Surrogate-model predictions

According to ML-HSE06, Br at a site normally held by O as a nearest neighbour of the H interstitial in monoclinic HfO2 has a binding energy (positive if they attract) (Br_O(+1) + H_i(+1) → Br_O–H_i(+2)) of 0.04 eV.
According to surrogate r2SCAN, Ta migration by the interstitial mechanism in SiC (P63mc) (4H, charge +2) has an energy barrier for diffusion (excluding formation) of 1.95 eV.